Estimated by a model fitted to DFT

Within estimated r2SCAN+rVV10, the AgMg (110)/MgF2 (110) (rutile structure) interface (remark: this method failed a lab check: a work of adhesion's change between two substrates) is found to have a W_sep of 0.6 J/m2. orthorhombic RuB2 (110) deposited on tetragonal Cr5B3 (001) was studied in estimated r2SCAN+rVV10, where its W_sep equals 5.5 J/m2. Within estimated r2SCAN+rVV10, hexagonal TaSi2 (0001) deposited on orthorhombic IrSi (101) is found to have a W_sep of 3.5 J/m2. Within estimated r2SCAN+rVV10, hexagonal AuSn (0001) deposited on trigonal Cs2PtC2 (10-10) (remark: this method failed a lab check: work of separation) is found to have a W_sep of 0.5 J/m2. Within estimated r2SCAN+rVV10, B20 PdGa (100) deposited on β-Mn-type Mo3Al2C (100) is found to have a W_sep of 3.2 J/m2. AlB2-type YSi2 (10-10) deposited on tetragonal Cs2HgO2 (001) was studied in estimated r2SCAN+rVV10 (remark: this method failed a lab check: work of separation), where its W_sep equals 0.4 J/m2. Within estimated r2SCAN+rVV10, the Hf (0001)/Nb-ended Nb2AlC (0001) (211 MAX structure) interface (remark: this method has passed no lab check, and failed one on pairs that react) is found to have a W_sep of 4.7 J/m2. Within estimated r2SCAN+rVV10, rhombohedral Bi (01-12) deposited on hexagonal BaNiO3 (10-10) (remark: this method failed a lab check: work of separation) is found to have a W_sep of 0.4 J/m2. P42/mnm MoO2(100) on Cmcm ZrSi2(010) was studied in estimated r2SCAN+rVV10, where its W_sep equals 2.5 J/m2. Within estimated r2SCAN+rVV10, tetragonal Nb3B2 (111) deposited on tetragonal AgAlSe2 (110) (remark: this method failed a lab check: work of separation) is found to have a W_sep of 2.6 J/m2. Within estimated r2SCAN+rVV10, FeB-type ZrGe (001) deposited on tetragonal HfO2 (100) (remark: this method failed a lab check: work of separation) is found to have a W_sep of 1.6 J/m2. tetragonal KGa3 (112) deposited on defect chalcopyrite ZnIn2Te4 (100) was studied in estimated r2SCAN+rVV10, where its W_sep equals 0.9 J/m2. Within estimated r2SCAN+rVV10, orthorhombic PdGe (011) deposited on orthorhombic InS (010) (remark: this method failed a lab check: work of separation) is found to have a W_sep of 1 J/m2. Fm-3m CaSe(100) on R-3m KHoS2(0001) was studied in estimated r2SCAN+rVV10, where its W_sep equals 0.2 J/m2. Within estimated r2SCAN+rVV10, the Os (0001)/MoB2 (01−12) (rhombohedral MoB2 structure) interface (remark: this method has passed no lab check, and failed one on pairs that react) is found to have a W_sep of 4.1 J/m2. the Al (111)/ZrO2 (001) (tetragonal zirconia structure) interface was studied in estimated r2SCAN+rVV10 (remark: this method failed a lab check: a work of adhesion's change between two substrates), where its W_sep equals 1.3 J/m2.